Estimates, from a fitted model

# ML-estimated mean atomic volume [Å³]; ML-estimated thermal conductivity [W/mK]; ML-estimated polycrystalline bulk modulus [GPa]; ML-estimated Debye temperature [kelvin]
Ti3H16C3N2O12 = 9.2, 1.4, 27.2, 402
SrBHSb2.3Bi0.7 = 24, 1.4, 34.9, 189
C6ClCuF2H9O4 = 10.3, 2.0, 15.8, 306
CaW0.19Mo0.81O4 = 13.0, 3.2, 81, 383
orthorhombic MgTl2PO4F (Pbcn, #60) = 15.7, 1.1, 44.0, 254
Ga0.3In0.7P = 24, 16, 73, 335
SrEu1.1Ca0.9ZrO5 = 14.7, 2.1, 112, 425
Yb2AlCoSe6 = 23, 1.3, 58, 221
V3Co4Ge2 = 12.4, 5.4, 197, 415
SrZnZr2N4 = 13.6, 3.8, 150, 474
TbB2Cr2C = 11.0, 9, 178, 556
RbScS2O6 = 15.8, 2.0, 31.8, 325
Cmcm YSiRu2C = 14.9, 16, 175, 383
Mn0.3Ir1.7 = 14.1, 63, 302, 394
GeCo4In8 = 18.4, 18, 98, 274
NdCaFe2O5 = 12.2, 3.3, 135, 451